ML estimates for real and hypothetical materials.

Compound & Theory & Remark & Work of separation [J/m²] \\
\hline
film of RbIO$_3$(11$\bar{2}$0) (R3m) on SrZnF$_4$(112) (I4$_1$/a) & ML-r²SCAN+rVV10 & this method failed a lab check & 0.70 \\
film of HoAs(100) (Fm$\bar{3}$m) on Ag(111) (Fm$\bar{3}$m) & ML-r²SCAN+rVV10 & this method failed a lab check & 1.41 \\
film of Na$_2$O(110) (Fm$\bar{3}$m) on YFeO$_3$(001) (Pnma) & ML-r²SCAN+rVV10 & this method failed a lab check & 1.60 \\
film of MoP$_2$(010) (Cmc2$_1$) on BaSiN$_2$(010) (Cmce) & ML-r²SCAN+rVV10 & this method failed a lab check & 0.65 \\
film of TaB$_2$(10$\bar{1}$2) (P6/mmm) on Ca$_4$P$_2$O(101) (I4/mmm) & ML-r²SCAN+rVV10 & this method failed a lab check & 2.03 \\
F-43m CdTe(110) on F-43m ZnSe(110) & ML-r²SCAN+rVV10 & this method failed a lab check & 0.24 \\
film of MgI$_2$(0001) (P$\bar{3}$m1) on CaO$_2$(001) (I4/mmm) & ML-r²SCAN+rVV10 & this method failed a lab check & 0.24 \\
film of YB$_6$(110) (Pm$\bar{3}$m) on NbFeSb(100) (F$\bar{4}$3m) & ML-r²SCAN+rVV10 & this method failed a lab check & 2.98 \\
film of LaCd(111) (Pm$\bar{3}$m) on TmIn$_3$(111) (Pm$\bar{3}$m) & ML-r²SCAN+rVV10 & this method failed a lab check & 1.82 \\
P-3m1 CaMg2As2(10-11) on P-1 HfZrO4(001) [baddeleyite (001)] & ML-r²SCAN+rVV10 & this method failed a lab check & 1.05 \\
film of Cu(100) (Fm$\bar{3}$m) on YScO$_3$(110) (Pnma) & ML-r²SCAN+rVV10 & this method failed a lab check & 1.27 \\
film of Au(110) (Fm$\bar{3}$m) on Li$_3$N(10$\bar{1}$0) (P6/mmm) & ML-r²SCAN+rVV10 & this method failed a lab check & 1.61 \\